Meanwhile, the ML-estimated bulk modulus K of PtCo2O4 is 170 GPa.

The ML-estimated modulus of elasticity of Mo0.99Sc0.01 equals 323 GPa.